crystal; functional; remark; formation energy [eV/atom]
a-As12Te16Se72; ML-r2SCAN+rVV10; a learned potential made the glass; 0.07
a-Al0.84Si0.11Ba0.05O0.863N0.445; ML-r2SCAN+rVV10; a learned potential made the glass; -2.50
amorphous Ca48Si42Al10 oxide; ML-r2SCAN+rVV10; a learned potential made the glass; -3.23
amorphous 59In2O3-41P2O5 (mol%); ML-r2SCAN+rVV10; a learned potential made the glass; -2.17
a-Si0.52Y0.4B0.08O1.032N0.486; ML-r2SCAN+rVV10; a learned potential made the glass; -2.68
amorphous 50Al2O3-41.3SiO2-8.7Nb2O5 (mol%); ML-r2SCAN+rVV10; a learned potential made the glass; -3.08
amorphous N39H23Si19C19 at 2.621 g/cm³; ML-r2SCAN+rVV10; a learned potential made the glass; -0.58
amorphous W38Mo58N4; ML-r2SCAN; a learned potential made the glass; 0.34
amorphous Ti85La9Al6 oxide; ML-r2SCAN+rVV10; a learned potential made the glass; -3.36
Mg34Ta27B39 metallic glass; ML-r2SCAN; a learned potential made the glass; -0.07
amorphous 37.4In2O3-25.2Ga2O3-26ZnO-11.4SnO2 (mol%); ML-r2SCAN+rVV10; a learned potential made the glass; -1.82
a-Ge11Te43Se46; ML-r2SCAN+rVV10; a learned potential made the glass; 0.01
amorphous Hf36C31H12N21 at 2.388 g/cm³; ML-r2SCAN+rVV10; a learned potential made the glass; -1.02
amorphous 60Al2O3-33.6GeO2-6.4SrO (mol%); ML-r2SCAN+rVV10; a learned potential made the glass; -2.86
amorphous 52Nb2O5-48La2O3 (mol%); ML-r2SCAN+rVV10; a learned potential made the glass; -3.34
amorphous Ga27La11Ge10Te52; ML-r2SCAN+rVV10; a learned potential made the glass; -0.45
Fe79Ta9P12 metallic glass; ML-r2SCAN; a learned potential made the glass; -0.03
amorphous 25.8Bi2O3-44BaO-30.2PbO (mol%); ML-r2SCAN+rVV10; a learned potential made the glass; -1.80
a-Ta22N78 (2.895 g/cc); ML-r2SCAN+rVV10; a learned potential made the glass; -0.47
amorphous 75ZnO-25TeO2 (mol%); ML-r2SCAN+rVV10; a learned potential made the glass; -1.49
amorphous 73SnO2-27WO3 (mol%); ML-r2SCAN+rVV10; a learned potential made the glass; -1.86
a-Si10Sb38Se52; ML-r2SCAN+rVV10; a learned potential made the glass; -0.19
amorphous 55P2O5-45TiO2 (mol%); ML-r2SCAN+rVV10; a learned potential made the glass; -2.57
Al54Hf12Si34 metallic glass; ML-r2SCAN; a learned potential made the glass; -0.02
amorphous 81ZrO2-14.9Al2O3-4.2Y2O3 (mol%); ML-r2SCAN+rVV10; a learned potential made the glass; -3.58
amorphous Zn41Sb28Te20S11; ML-r2SCAN+rVV10; a learned potential made the glass; -0.29
a-Si0.57Al0.28Y0.15O0.766N0.679; ML-r2SCAN+rVV10; a learned potential made the glass; -2.23
amorphous 90.5B2O3·9.5WO3; ML-r2SCAN+rVV10; a learned potential made the glass; -2.54
amorphous 67.5SnO2-19.2In2O3-13.2Al2O3 (mol%); ML-r2SCAN+rVV10; a learned potential made the glass; -2.02
amorphous 47.5Ta2O5-36.1SiO2-12.3La2O3-4.1Nb2O5 (mol%); ML-r2SCAN+rVV10; a learned potential made the glass; -3.12
a-Si0.93Ge0.07O1.217N0.522; ML-r2SCAN+rVV10; a learned potential made the glass; -2.22
a-Ge8Si70As22; ML-r2SCAN+rVV10; a learned potential made the glass; 0.11